Estimates for ideal, clean interfaces

P6₃/mmc Os(101̄0) with an I4̄ Ti₃Ge(110) overlayer was studied in surrogate r²SCAN+rVV10, where its work of interfacial separation equals 4.93 J m-2.

Within surrogate r²SCAN+rVV10, Fm-3m ThSe(100) on Fd-3m MgSc2S4(110) (remark: this method failed a lab check: work of separation) is found to have a work of interfacial separation of 0.88 J m-2.

I4̄ Ni₃P(110) with a Pm3̄m TbZn(110) overlayer was studied in surrogate r²SCAN+rVV10, where its work of interfacial separation equals 2.9 J m-2.

Within surrogate r²SCAN+rVV10, R-3m MoB2(10-14) on I41md NbAs(001) is found to have a work of interfacial separation of 3.96 J m-2.

Within surrogate r²SCAN+rVV10, P4/mbm RbAlF4(100) on R-3m MgCN2(01-12) is found to have a work of interfacial separation of 0.7 J m-2.

P3̄m1 Pr₂O₃(011̄1) with a Fm3̄m SrF₂(111) overlayer was studied in surrogate r²SCAN+rVV10, where its work of interfacial separation equals 0.92 J m-2.

I4₁/amd Sn(100) with a Pm3̄m MgAg(100) overlayer was studied in surrogate r²SCAN+rVV10, where its work of interfacial separation equals 1.39 J m-2.

Within surrogate r²SCAN+rVV10, P6/mmm ScB2(0001) on Fm-3m Al(110) is found to have a work of interfacial separation of 3.57 J m-2.

Within surrogate r²SCAN+rVV10, I4₁/a BaWO₄(101) with a R3̄m NaN₃(011̄2) overlayer is found to have a work of interfacial separation of 0.34 J m-2.

P6₃/mcm Ti₅Si₃(101̄0) with a Pm3̄n W(100) overlayer was studied in surrogate r²SCAN+rVV10, where its work of interfacial separation equals 5.22 J m-2.

R3c BiAlO₃(112̄0) with a P6₃/mmc Mg(0001) overlayer was studied in surrogate r²SCAN+rVV10 (remark: this method failed a lab check: work of separation), where its work of interfacial separation equals 2.36 J m-2.

Within surrogate r²SCAN+rVV10, P6₃/mmc MoS₂(0001) with a Pm3̄n Nb₃Ge(111) overlayer (remark: this method failed a lab check: work of separation) is found to have a work of interfacial separation of 1.36 J m-2.

R-3 BaSnF6(11-20) on P-3m1 MgBr2(0001) was studied in surrogate r²SCAN+rVV10, where its work of interfacial separation equals 0.19 J m-2.

Within surrogate r²SCAN+rVV10, Pmmn Cu₃Sn(021) with a Fm3̄m NdTe(100) overlayer is found to have a work of interfacial separation of 1.35 J m-2.

Within surrogate r²SCAN+rVV10, P4₂/mnm RuIn₃(101) with a Fm3̄m Cs₂ZrCl₆(110) overlayer is found to have a work of interfacial separation of 0.48 J m-2.

Within surrogate r²SCAN+rVV10, F4̄3m ZrCoBi(100) with a Fm3̄m GeTe(100) overlayer is found to have a work of interfacial separation of 1.96 J m-2.